ML estimates for known or invented materials (not simulated directly)

When Mg3ZnGe2O8 [Pnma] is calculated with ML-r2SCAN + SOC, the valence spin splitting is 0.00 meV. We ran ML-r2SCAN + SOC on K2TeSO6F2 [P3m1] and found that its valence spin splitting is 0.04 meV. When CaIn4TeP4O14 [Cm] is calculated with ML-r2SCAN + SOC, the valence spin splitting is 2.60 meV. When Sr2GeH2S2Cl4 [P1] is calculated with ML-r2SCAN + SOC, the valence spin splitting is 1.97 meV.